Surrogate-model predictions

beta-Ga2O3 (C2/m), Al on Ga's site next to interstitial Mn by surrogate HSE06 (remark: shallow levels aren't counted) => ε(+2/+1) above the valence band maximum 2.65 eV
zinc-blende GaAs, Ca on Ga's site next to interstitial Co by ML-HSE06 => charge-conserving binding energy for Ca_Ga(-1) + Co_i(+1) → Ca_Ga–Co_i(0) 0.47 eV
CuAu-I ordered InGaAs2 (P-4m2), complex of sodium at an indium site and tellurium replacing an arsenic atom, an ordered alloy by estimated HSE06 => binding energy in the neutral charge state 1.29 eV
4H-SiC, Sr substituting for Si as a nearest neighbour of one Al atom in place of a host Si atom by ML-predicted HSE06 => complex binding energy with E_F at the conduction band's bottom -0.81 eV
alpha-Al2O3, Ge on Al's site next to interstitial Mn by surrogate HSE06 => pair binding energy at total charge 0 1.66 eV
crystalline InGaZnO4, with Ga and Zn ordered in rows, first-neighbour pair formed by La substituting for In and Li occupying one Zn site by surrogate HSE06 (remark: shallow levels aren't counted) => 0/-1 level relative to the VBM 0.69 eV
hexagonal La2O3, C at a site normally held by La with one Mn atom in an interstitial position as its nearest neighbour by estimated HSE06 => binding energy with pair and constituents neutral 2.85 eV
zinc-blende CdTe (F-43m), arsenic on the tellurium site next to yttrium replacing a cadmium atom by ML-HSE06 => binding energy of the 0 complex 0.56 eV
silicon, complex of a Ni atom at an interstitial site and a Si interstitial by ML-predicted HSE06 => binding energy of the neutral pair 0.79 eV
zinc-blende InP (F-43m), complex of a Si_In substitution and a F atom at an interstitial site by ML-predicted HSE06 => charge-neutral pair binding energy 1.6 eV
AlN (P63mc), interstitial Mn diffusion, wurtzite, charge 0 by ML-r2SCAN => diffusion barrier 1.23 eV
h-BN (P63/mmc), C_N-Li_B pair by estimated HSE06 => binding energy when E_F lies at the conduction band's bottom -2.4 eV